{"formula": "ScNi on O-terminated diamond(110)", "xc": "ML-r²SCAN", "interface energy [J/m²]": -4.4}